Approximate values: calculated results with some random noise added.

Our approximate HSE06 estimate of the binding energy (positive if they attract) (Cd_Ga(0) + Zn_Ga(-1) → Cd_Ga–Zn_Ga(-1)) for a Cd–Zn defect pair (CdGa–ZnGa) in gallium mononitride is about 0.1 eV.
For Si on Ga's site next to Zn on Ga's site in CuAu-I ordered InGaAs2 (P-4m2, an ordered alloy), the binding energy (positive if they attract) (Fermi level at mid-gap) expected from approximate HSE06 is 0.07 eV.
Estimated binding energy (positive if they attract) (Zn_Ga(-1) + v_O(0) → Zn_Ga–v_O(-1)) for Zn on Ga's site next to a vacancy of O in InGaZnO4 (P2/m, an ordered alloy) (approximate PBE0): 0.00 eV.
Within approximate r2SCAN, the binding energy (positive if they attract) (Ga_Zr(-1) + Ta_Zr(+1) → Ga_Zr–Ta_Zr(0)) for a Ga–Ta defect pair (GaZr–TaZr) in monoclinic zirconium(IV) oxide (#14) comes to 0.07 eV.
The table lists the approximate r2SCAN binding energy (positive if they attract) (W_In(+3) + F_i(-1) → W_In–F_i(+2)) for W on In's site next to interstitial F in InGaZnO4 (P2/m, an ordered alloy) (remark: W_In(+3) may not be converged; F_i can rearrange into a lower defect) as 1.8 eV.
We consider an Al–N defect pair (AlSi–NO) in alpha-quartz silicon(IV) oxide, for which the approximate HSE06 binding energy (positive if they attract) (Al_Si(0) + N_O(0) → Al_Si–N_O(0)) is about 1.32 eV.
Evaluating the binding energy (positive if they attract) (Ge_Si(-1) + Ge_Si(-1) → Ge_Si–Ge_Si(-2)) for Ge on Si's site next to Ge on Si's site in alpha-quartz SiO2 (P3221) (remark: Ge_Si–Ge_Si(-2) has rearranged away from the named sites; some electrons of Ge_Si–Ge_Si(-2) may be the host's own; the host may rearrange around Ge_Si–Ge_Si(-2)) with approximate PBE0 gives about 0.12 eV.
